Rough figures, taken from calculations and perturbed at random.

For reference, the approximate r2SCAN (Ansatz, relaxing) segregation energy per defect for Co Σ11(113) with H_i at GB site 1 is about -0.1 eV.
What does approximate r2SCAN (Ansatz, on a learned potential's structure, mesh ang: 24) give for the segregation energy per defect of a Σ13(134) boundary in iridium with boron occupying interstice 3 and with fluorine and nitrogen replacing the host atoms at the loose and tight sites respectively? about -2.06 eV.
Note on a (10-12) grain boundary in Ru with its roomy atom taken out: segregation energy per defect with approximate HSE06 (Ansatz, on a learned potential's structure, coarse mesh) is -0.57 eV.
If approximate r2SCAN (Ansatz, relaxing) is used for a Σ11(113) grain boundary in Co with H in hole 1, the resulting segregation energy per defect is about -0.41 eV.
Method: approximate r2SCAN (VASP, on a learned potential's structure, cutoff ev: 450, mesh ang: 32, semicore: True); property: segregation energy per defect; structure: a (10-14) grain boundary in Ru (structure 2) with a vacancy at the tight site; value: -2.50 eV.
For a Σ9(221) grain boundary in Rh with S in hole 1, the segregation energy per defect at the approximate DFT (r2SCAN) level of theory is -1.09 eV.
What does approximate DFT (r2SCAN) give for the segregation energy per defect of a Σ7(123) grain boundary in Cu with S at interstitial site 1 in a 2-fold supercell? -0.6 eV.
Modelling a Σ27(115) grain boundary in Ir (structure 2) with H substituted at the tight site with approximate r2SCAN (Ansatz, on a learned potential's structure, mesh ang: 32, spin orbit: True), one finds that the segregation energy per defect is about -0.97 eV.
We consider the Mo Σ13(320) GB + B_i (site 1), for which the approximate DFT (r2SCAN) segregation energy per defect is about -2.85 eV.
For the Cu Σ5(310) GB with O inserted into cavity 1, we find the approximate r2SCAN (VASP, on a learned potential's structure, cutoff ev: 450, mesh ang: 32) segregation energy per defect to be -1.04 eV.
What does approximate DFT (r2SCAN) give for the segregation energy per defect of a Σ5 (100) twist grain boundary in Cu (structure 2) with a vacancy at the tight site in a 3-fold supercell? about -0.22 eV.
Going by approximate r2SCAN (Ansatz, on a learned potential's structure, mesh ang: 45), the segregation energy per defect for a Σ9(114) coincidence-site-lattice boundary in copper hosting oxygen in interstitial cavity no. 1 should be -0.63 eV.
Next is the Cu Σ13(320) GB + S_i (site 1), where approximate DFT (r2SCAN) puts the segregation energy per defect at about -1.50 eV.
Question: For the Si-doped Ir Σ3(111) GB (substitution at the open site, 2-fold cell), what is the segregation energy per defect in approximate DFT (r2SCAN)? Answer: -0.28 eV.
With the approximate r2SCAN (VASP, on a learned potential's structure, cutoff ev: 450, mesh ang: 32, semicore: True) functional, the segregation energy per defect for a Σ9(114) grain boundary in W with Si in hole 1 and C in hole 3 works out to -1.43 eV.
The approximate DFT (r2SCAN) functional places the segregation energy per defect for the Mo Σ11(113) boundary containing a tight-site vacancy at -3.07 eV.
The approximate r2SCAN (Ansatz, relaxing) segregation energy per defect for the C-decorated Σ3(112) boundary in Cu (interstitial position 1, 2× supercell) is -1.10 eV.
In this work, the segregation energy per defect for the W Σ3(112) grain boundary with P substituted at the loose site at the approximate r2SCAN (Ansatz, on a learned potential's structure, mesh ang: 24, spin orbit: True) level is -1.27 eV.
